Machine-learning estimates, not calculations

compound  symmetry  system  method  remark  result
HfSiO4  I41/amd  Cu_Si-Sr_Si complex  ML-HSE06  shallow levels aren't counted  location of ε(+1/0) above the valence band edge 0.95 eV
monoclinic HfO2  -  I_O-Sc_Hf complex  ML-estimated HSE06  -  charge-conserving binding energy for I_O(+5) + Sc_Hf(+1) → I_O–Sc_Hf(+6) 2.19 eV
beta-SiC  -  P in place of one Si atom paired with substitutional Zn on the Si sublattice  surrogate HSE06  -  stabilization energy of the pair in P_Si(+1) + Zn_Si(-1) → P_Si–Zn_Si(0) 0.64 eV
α-quartz SiO2  -  K_i-O_i pair  ML-estimated HSE06  -  binding energy, neutral complex from neutral partners 5.04 eV
monoclinic ZrO2  -  Ga atom occupying a Zr site next to an O_i interstitial  estimated HSE06  -  fixed-charge binding energy (q = +2) 1.11 eV
diamond-cubic Ge  Fd-3m  S_Ge-C_i pair  ML-predicted HSE06  shallow levels aren't counted  ε(+1/0) above the valence band maximum 0.01 eV
zinc-blende GaAs  F-43m  C on Ga's site next to interstitial Cl  ML-predicted HSE06  -  complex binding energy for total charge +2 0.54 eV
wurtzite ZnO  -  nearest-neighbor pair of interstitial hydrogen and interstitial carbon  ML-predicted HSE06  -  binding energy for C_i(+1) + H_i(+1) → C_i–H_i(+2) -0.13 eV